Surrogate-model predictions for materials that may not exist (not calculations)

## BaSnO3(110) [Pm-3m]/MgTiO3(0001) [R-3] stack
ML-r²SCAN+rVV10 results
remark: this method failed a lab check
work of interfacial separation: 1.15 J/m2

## Sc3RuSi3 (space group C2/m, #12)
ML-PBEsol+SOC results
room-temperature resistivity: 82 μΩ-cm

## TiO(001) [C2/m]/RbDyS2(0001) [R-3m] stack
ML-r²SCAN+rVV10 results
remark: this method failed a lab check
work of interfacial separation: 0.28 J/m2

## PtGa2 deposited on Si(001), with Er segregation
ML-r²SCAN with HSE06 band edges results
remark: this method failed a lab check; 4f levels left out
barrier height ΦBn: 0.50 eV

## LaScO3 (space group Pnma, #62), substitutional zirconium impurity at the scandium site
ML-r²SCAN with HSE06 band edges results
remark: further charges may be stable
trap level Et − Ev (1+/0): 5.31 eV

## amorphous gallium-antimony-sulfur (18 at.% Ga, 3 at.% Sb and 79 at.% S)
an ML model of a learned potential results
mass per unit volume: 2.65 g/cm³

## Si1−xGex (x = 0.90625)–GaP1−xSbx (x = 0.6875) heterointerface, (001) orientation, at the in-plane lattice constant of GaAs
ML-HSE06+SOC results
remark: this method failed a lab check
Ec(GaP0.3125Sb0.6875) - Ec(Si0.09375Ge0.90625): 0.16 eV

## CoSn2 deposited on InAs(110)
ML-r2SCAN results
interfacial energy: 0.62 J/m2

## TlFe on amorphous ZrO2
ML-r2SCAN results
remark: a learned potential made the glass; this method failed a lab check
effective metal work function: 4.02 eV

## SrYSbTe (space group P4/mmm, #123)
ML-r2SCAN results
bulk elastic modulus: 47.7 GPa

## crystalline OsRh/HfO2 interface
ML-r2SCAN results
remark: a learned potential made the glass
unrelaxed W_sep: 1.52 J/m2

## BiAs3O9 (space group P-1), O vacancy
ML-HSE06 results
remark: further charges may be stable
trap level Et − Ev (1+/0): 1.70 eV

## CdZnSe2 (space group I-42d), Ni on Zn's site
ML-HSE06 results
remark: further charges may be stable
acceptor ionization energy (0/1−): 1.77 eV

## AuSn4(110) [Ccce]/CdF2(110) [Fm-3m] contact, coincidence cell 2
ML-r²SCAN+rVV10 with HSE06 band edges results
remark: this method failed a lab check
barrier height ΦBn: 0.44 eV

## amorphous Si-Al-Ti-O (cation ratio Si:Al:Ti = 45:38:17)
ML-r2SCAN results
remark: a learned potential made the glass
estimated Eg including tail states: 3.08 eV

## amorphous Si24.1Hf13.5O36.8N25.6
ML-r²SCAN+rVV10 results
remark: a learned potential made the glass
formation energy: -2.35 eV per atom

## bilayer Li3TeO3(OH)
ML-r²SCAN+rVV10 results
remark: this method failed a lab check
interlayer separation energy: 0.290 J/m2

## Lu2FeNi3SbO10 (space group R3, #146)
ML-r²SCAN+U and HSE06 results
εs: 13.4

## Ba4Zr11Fe2Ir2N12O6 (space group R3, #146)
ML-r²SCAN+U results
shear modulus G: 86 GPa

## BaLa2Zn12 (space group P2_1/m, #11)
ML-OFR2 results
E_f: -0.29 eV per atom

## La10CuHgSe10O8(013) (space group Amm2, #38)
ML-r²SCAN+rVV10 results
surface energy: 0.81 J/m2

## amorphous As67Mg24Ti9 oxide
ML-HSE06 results
remark: a learned potential made the glass
estimated Eg including tail states: 4.40 eV

## amorphous SbS9
an ML model of a learned potential results
mass per unit volume: 2.48 g/cm³

## Li2AgSb(110) [F-43m]/Si(111) [Fd-3m], coincidence cell 3
ML-r²SCAN+rVV10 with HSE06 band edges results
Ev(Li2AgSb) - Ev(Si): 0.76 eV

## In0.4375Ga0.5625As0.9375Sb0.0625–AlP1−xSbx (x = 0.875) heterointerface, (001) orientation, at the in-plane lattice constant of InP
ML-HSE06+SOC results
remark: this method failed a lab check
Ev(In0.4375Ga0.5625As0.9375Sb0.0625) - Ev(AlP0.125Sb0.875): -0.22 eV

## CaMg3SiN4 (space group I4_1/a, #88), substitutional phosphorus impurity at the silicon site
ML-HSE06 results
remark: further charges may be stable
trap level Et − Ev (1+/0): 3.53 eV

## Zr2Ni3V5 (space group Ibam, #72)
ML-r2SCAN results
E_f: -0.17 eV per atom

## SrFe2(P2O7)2 (space group P-1), (110) surface, from the bulk band edges
ML-HSE06 results
ionisation energy: 9.11 eV

## hcp Na(110)
ML-r2SCAN results
workfunction: 2.73 eV

## C10H16O2 (space group P2_1, #4), neutral oxygen vacancy, O-rich chemical potentials
ML-r2SCAN results
ΔEf: 3.21 eV

## Nb2SbSe2S4 (space group P3m1, #156)
ML-r²SCAN+rVV10 results
unscreened plasma frequency: 1.59 eV

## RhVO4 (space group Cc), (010) surface, from the bulk band edges
ML-r2SCAN results
ionisation energy: 6.73 eV